# Predictions of a model fitted to DFT for real and hypothetical materials (not calculations)

With ML-HSE06, we obtain for GeV₂O₇ (space group C2/c) a static εr of 20.5.

With ML-HSE06, we obtain for Na₂Pt₃ (space group P-1) an estimated band-gap energy of 0.00 eV.